{"compound": "orthorhombic Ba5Zn10Ni2Ag2Pt2", "space_group": "Fmmm", "method": "ML-r2SCAN meta-GGA", "permittivity at 633 nm (ε2)": 14.0}
{"compound": "rhombohedral BaCaCuPd", "space_group": "R3m", "method": "ML-r²SCAN+rVV10", "permittivity at 633 nm (ε2)": 9.4}
{"compound": "trigonal Ba3LuTa2O9", "space_group": "P-3m1", "method": "ML-r2SCAN meta-GGA", "permittivity at 633 nm (ε2)": 1.1}
{"compound": "LiMn3Se4F2", "space_group": "P-3m1", "method": "ML-r²SCAN+rVV10", "permittivity at 633 nm (ε2)": 5.3}
{"compound": "monoclinic Nb4VNi", "space_group": "P2/m", "method": "ML-r2SCAN meta-GGA", "permittivity at 633 nm (ε2)": 28.2}
{"compound": "orthorhombic Ni3Cu2Zn8", "space_group": "Cmc21", "method": "ML-r2SCAN meta-GGA", "permittivity at 633 nm (ε2)": 14.2}
{"compound": "hexagonal Ca3TiGa3Ge2", "space_group": "P-62m", "method": "ML-r2SCAN meta-GGA", "permittivity at 633 nm (ε2)": 23.1}
{"compound": "trigonal Y7Ag2P5Pd2Rh9", "space_group": "P-3m1", "method": "ML-r2SCAN meta-GGA", "permittivity at 633 nm (ε2)": 18.5}
{"compound": "orthorhombic RhPdGe2", "space_group": "Pmn21", "method": "ML-r2SCAN meta-GGA", "permittivity at 633 nm (ε2)": 22.4}
{"compound": "tetragonal La2Ir3AuGa4", "space_group": "P-4m2", "method": "ML-r2SCAN meta-GGA", "permittivity at 633 nm (ε2)": 17.1}
{"compound": "Ba6CuAl2", "space_group": "P42/mnm", "method": "ML-r2SCAN meta-GGA", "permittivity at 633 nm (ε2)": 11.2}
{"compound": "tetragonal Mn2InN", "space_group": "P4/nmm", "method": "ML-r2SCAN meta-GGA", "permittivity at 633 nm (ε2)": 16.7}
{"compound": "Ti10Al2Ga3Ni10Sb5", "space_group": "C2/m", "method": "ML-r2SCAN meta-GGA", "permittivity at 633 nm (ε2)": 24.8}
{"compound": "tetragonal LaY3Sc4", "space_group": "P4/mmm", "method": "ML-r2SCAN meta-GGA", "permittivity at 633 nm (ε2)": 14.7}
{"compound": "La2Ca3Si7", "space_group": "P-62m", "method": "ML-r2SCAN meta-GGA", "permittivity at 633 nm (ε2)": 15.8}
{"compound": "cubic AlV6Sn7Au8", "space_group": "Pm-3", "method": "ML-r2SCAN meta-GGA", "permittivity at 633 nm (ε2)": 24.4}